# Neural-network predictions for known or invented materials

trigonal Rb4V2O7 (P-3m1), neutral missing O atom (Va_O), oxygen-rich environment by ML-HSE06 hybrid DFT -> defect formation energy 5.12 eV
tetragonal V4CoIr4 (I4/mmm), neutral missing Co atom (Va_Co), cobalt-rich environment by ML-r2SCAN meta-GGA -> defect formation energy 2.13 eV
orthorhombic Ti3Ag (Cmcm), neutral missing Ti atom (v_Ti), titanium-rich environment by ML-r2SCAN meta-GGA -> defect formation energy 2.07 eV
monoclinic La4GeAs2Se (P2/m), neutral missing Se atom (v_Se), selenium-rich environment by ML-r2SCAN+rVV10 -> defect formation energy 5.13 eV
Sc2Si4O11 (C2), neutral O vacancy, O-rich by ML-r2SCAN meta-GGA -> defect formation energy 5.47 eV
MoNiGa (F-43m), neutral Ni vacancy, Ni-rich by ML-r2SCAN meta-GGA -> defect formation energy 1.06 eV
orthorhombic RaCrO4 (Pnma), neutral missing Cr atom (v_Cr), chromium-rich environment by ML-r2SCAN meta-GGA -> defect formation energy 10.70 eV
NbIr3 (I4/mmm), neutral Nb vacancy, Nb-rich by ML-r2SCAN meta-GGA -> defect formation energy 4.76 eV
monoclinic Zr12Ti2Ga5Sn3N7 (C2/m), neutral missing N atom (v_N), nitrogen-rich environment by ML-r2SCAN meta-GGA -> defect formation energy 4.01 eV
rhombohedral Ag3Bi4O12 (R-3), neutral missing O atom (v_O), oxygen-rich environment by ML-r2SCAN meta-GGA -> defect formation energy 0.20 eV
orthorhombic RuOs3 (Pmmn), neutral missing Os atom (v_Os), osmium-rich environment by ML-r2SCAN meta-GGA -> defect formation energy 2.88 eV
Li3AsO4 (C2/c), neutral Li vacancy, Li-rich by ML-r2SCAN meta-GGA -> defect formation energy 6.00 eV
monoclinic MoP2O6 (C2/c), neutral missing Mo atom (v_Mo), molybdenum-rich environment by ML-r2SCAN meta-GGA -> defect formation energy 1.71 eV
Ag2CdGeTe4 (I-4), neutral Te vacancy, Te-rich by ML-r2SCAN+rVV10 -> defect formation energy 1.71 eV
orthorhombic MnGe (manganese monogermanide) (Pnma), neutral missing Mn atom (v_Mn), manganese-rich environment by ML-r2SCAN meta-GGA -> defect formation energy 0.88 eV
orthorhombic GaAl3N4 (Pmn21), neutral missing N atom (v_N), nitrogen-rich environment by ML-r2SCAN meta-GGA -> defect formation energy 5.72 eV
Mn3CrO6 (R-3), neutral O vacancy, O-rich by ML-r2SCAN+U -> defect formation energy 3.63 eV
triclinic CuWO4 (copper(II) tungstate) (P-1), neutral missing O atom (v_O), oxygen-rich environment by ML-r2SCAN+U -> defect formation energy 3.08 eV
orthorhombic Sn3CuN (Cmcm), neutral missing N atom (v_N), nitrogen-rich environment by ML-r2SCAN meta-GGA -> defect formation energy 0.71 eV
Cs3Ta2S11 (P21/c), neutral Ta vacancy, Ta-rich by ML-r2SCAN+rVV10 -> defect formation energy 5.42 eV
KTaMoSe2S2 (Pmm2), neutral Se vacancy, Se-rich by ML-r2SCAN+rVV10 -> defect formation energy 3.25 eV
K3SmSb2 (P-3m1), neutral Sb vacancy, Sb-rich by ML-r2SCAN meta-GGA -> defect formation energy 3.40 eV
Cu21W11Te4S40 (C2), neutral Cu vacancy, Cu-rich by ML-r2SCAN meta-GGA -> defect formation energy 1.13 eV
monoclinic MgNb2V2O8 (C2), neutral missing Nb atom (Va_Nb), niobium-rich environment by ML-r2SCAN meta-GGA -> defect formation energy 4.10 eV